Estimates, from a fitted model

Keep in mind that the ML-estimated bulk modulus of Co3Ge7 is 171 GPa.
In addition, the ML-estimated Youngs modulus of Ag2Ga0.41Ge0.59Se3 is 44 gigapascals.
Update: Cs3VSe4 ML-estimated thermal conductivity is 0.64 W/(m K).
Gd3.5Sc0.5S6 is known to have a room-temperature ML-estimated band gap of 2.16 electron volts.
Bear in mind that Mn0.9Ni0.1GeN2 has an ML-estimated forbidden gap of 2.49 eV.
Sr4CdSTe4 exhibits an ML-estimated fundamental gap of 1.96 eV.
The ML-estimated thermal conductivity of Sn7Sr6S20 at room temperature is 0.82 W/(m K).
Ir2Co    ML-estimated Debye θ    350 K
The ML-estimated CTE of Ti0.61Nb0.39 is generally given as 11.2 10⁻⁶/K.
Among its properties, SiN0.3708C0.5562 has an ML-estimated direct band gap of 3.32 electron volts.
IIRC the ML-estimated bulk modulus B of Au2ZnLu is around 120 gigapascals.
Bi2FO4Tb [P4/mmm] has an ML-estimated a lattice parameter of 0.3753 nm at room temperature.